# Surrogate-model predictions for possibly hypothetical materials

GaN/GaAs heterostructure (substrate: GaN(0001)) by ML-HSE06 with spin–orbit coupling (remark: this method failed a lab check) -> hole barrier from GaN into GaAs -0.88 eV
Si₀.₅₃₁₂₅Ge₀.₄₃₇₅Sn₀.₀₃₁₂₅/Si₁₋ₓGeₓ (x = 0.03125) heterostructure (substrate: In₀.₄₃₇₅Al₀.₅₆₂₅As(001)) by ML-HSE06 with spin–orbit coupling (remark: this method failed a lab check) -> hole barrier from Si₀.₅₃₁₂₅Ge₀.₄₃₇₅Sn₀.₀₃₁₂₅ into Si₀.₉₆₈₇₅Ge₀.₀₃₁₂₅ 0.21 eV
InAs/In₀.₀₆₂₅Ga₀.₉₃₇₅As₀.₅₆₂₅Sb₀.₄₃₇₅ heterostructure (substrate: InP(001)) by ML-HSE06 with spin–orbit coupling (remark: this method failed a lab check) -> hole barrier from InAs into In₀.₀₆₂₅Ga₀.₉₃₇₅As₀.₅₆₂₅Sb₀.₄₃₇₅ -0.22 eV
ZnSe/InP on InP(001) by ML-HSE06 with spin–orbit coupling (remark: this method failed a lab check) -> hole barrier from ZnSe into InP -0.24 eV
In0.375Al0.1875Ga0.4375As/In0.875Ga0.125As0.1875P0.8125 on In0.375Al0.625Sb(001) by ML-HSE06 with spin–orbit coupling (remark: this method failed a lab check) -> hole barrier from In₀.₃₇₅Al₀.₁₈₇₅Ga₀.₄₃₇₅As into In₀.₈₇₅Ga₀.₁₂₅As₀.₁₈₇₅P₀.₈₁₂₅ 0.22 eV
In0.25Ga0.75As/In0.9375Al0.0625P on InP(001) by ML-HSE06 with spin–orbit coupling (remark: this method failed a lab check) -> hole barrier from In₀.₂₅Ga₀.₇₅As into In₀.₉₃₇₅Al₀.₀₆₂₅P 0.55 eV
GaAs₁₋ₓSbₓ (x = 0.625)/AlAs₁₋ₓPₓ (x = 0.4375) heterostructure (substrate: InP(110)) by ML-HSE06 with spin–orbit coupling (remark: this method failed a lab check) -> hole barrier from GaAs₀.₃₇₅Sb₀.₆₂₅ into AlAs₀.₅₆₂₅P₀.₄₃₇₅ 1.09 eV
In₀.₃₁₂₅Ga₀.₆₈₇₅As₀.₇₅Sb₀.₂₅/InₓGa₁₋ₓP (x = 0.875) heterostructure (substrate: GaSb(110)) by ML-HSE06 with spin–orbit coupling (remark: this method failed a lab check) -> hole barrier from In₀.₃₁₂₅Ga₀.₆₈₇₅As₀.₇₅Sb₀.₂₅ into In₀.₈₇₅Ga₀.₁₂₅P 0.54 eV
InₓAl₁₋ₓP (x = 0.9375)/In₀.₃₁₂₅Al₀.₅Ga₀.₁₈₇₅As heterostructure (substrate: GaAs₀.₉₃₇₅P₀.₀₆₂₅(001)) by ML-HSE06 with spin–orbit coupling (remark: this method failed a lab check) -> hole barrier from In₀.₉₃₇₅Al₀.₀₆₂₅P into In₀.₃₁₂₅Al₀.₅Ga₀.₁₈₇₅As -0.22 eV
InP/Al₀.₈₇₅Ga₀.₁₂₅As₀.₂₅Sb₀.₇₅ heterostructure (substrate: InP(001)) by ML-HSE06 with spin–orbit coupling (remark: this method failed a lab check) -> hole barrier from InP into Al₀.₈₇₅Ga₀.₁₂₅As₀.₂₅Sb₀.₇₅ -0.76 eV
In0.25Al0.125Ga0.625As0.8125P0.1875/ZnS0.3125Se0.5Te0.1875 on GaAs(001) by ML-HSE06 with spin–orbit coupling (remark: this method failed a lab check) -> hole barrier from In₀.₂₅Al₀.₁₂₅Ga₀.₆₂₅As₀.₈₁₂₅P₀.₁₈₇₅ into ZnS₀.₃₁₂₅Se₀.₅Te₀.₁₈₇₅ 0.60 eV
AlAs0.75P0.25/InP on InAs(001) by ML-HSE06 with spin–orbit coupling (remark: this method failed a lab check) -> hole barrier from AlAs₀.₇₅P₀.₂₅ into InP 0.07 eV